Learned estimates of DFT results for real and hypothetical materials (not simulated directly)

TiC(110)–Rh(111) interface by ML-r²SCAN+rVV10 (remark: this method failed a lab check) => work of interfacial separation per unit area 5.29 J m⁻²
Rb(IO3)2·H2O (#9) by ML-r²SCAN+rVV10 => ΔHf -0.74 eV atom⁻¹
ScCo2 contact to Si(111) by ML-r²SCAN with HSE06 band edges (remark: this method failed a lab check) => Schottky barrier height for electrons 0.34 eV
magnesium metagermanate (MgGeO3) (#167), O(i) by ML-DD-RSH-CAM (remark: further charges may be stable) => (+/0) CTL above the VBM 2.17 eV